formula  space group  functional  bulk modulus K [GPa]
tetragonal ZnCu2SiP4  #112  ML-r²SCAN+rVV10  102
tetragonal ThBeAs  #139  ML-r²SCAN+rVV10  107